Wherever a method is named below, the value is a machine-learned estimate of what it would give, not a calculation or measurement. Some random noise has been added.

For a system consisting of the complex formed by interstitial fluorine and interstitial chlorine (F_i–Cl_i) in α-Ge, the surrogate HSE06 binding energy (positive if they attract) (between neutral defects) is 1.0 eV.
Modelling a defect pair of a selenium-for-antimony substitution and a platinum interstitial defect in zinc blende gallium antimonide with surrogate HSE06, one finds that the complex binding energy for neutral defects (energy cost of separating the pair) is about -0.2 eV.
If surrogate HSE06 is used for the complex formed when Zn at an interstitial site joins a single BV defect in diamond cubic Si (Fd-3m) (remark: all defects neutral), the resulting interstitial-to-cluster binding energy is 4.91 eV.
Evaluating the total binding energy (fully separated minus clustered, neutral charge states throughout) for a vacancy with two S and two Mg on neighbouring lattice sites in diamond cubic Si (Fd-3m) with surrogate HSE06 gives about 8.26 eV.
Estimated interfacial dopant segregation energy for Mo at an interstitial site at the interface that Si (100) forms with VH2 (relaxed from COD 1538936) (remark: an idealized interface) (surrogate r2SCAN): about -2.02 eV.
The surrogate HSE06 result for the binding energy of the complex (neutral defects, positive if bound) of a Se–Cr defect pair (Se_Ge–Cr_Ge) in diamond-cubic Ge (Fd-3m, No. 227) is 1.8 eV.
Surrogate HSE06 predicts the attachment energy (one extra neutral interstitial joining a neutral cluster, positive if bound) for the S_i defect bound to a vacancy whose nearest neighbours include three Sb in Ge to be about 1.55 eV.
Using surrogate r2SCAN, we find that the interfacial dopant segregation energy for an interstitial Mo atom sitting between the V3Sn (relaxed from COD 1540204) film and the Si (111) surface (remark: an idealized interface) is -2.6 eV.
Our surrogate HSE06 estimate of the Eb (energy released on pairing) for neutral defects for Ga on Si's site next to interstitial O in zinc-blende SiGe (F-43m, an ordered alloy) is about 0.4 eV.
When the Ba-Nb pair (BaGe–NbGe) in α-Ge is treated with surrogate HSE06, the binding energy (positive if they attract) (between neutral defects) is 2.81 eV.
